Surrogate-model predictions

We ran estimated r2SCAN+rVV10 on the HoHg(100)/MnSe(100) interface (remark: this method failed a lab check: work of separation) and found that its separation work is 2.17 J/m^2.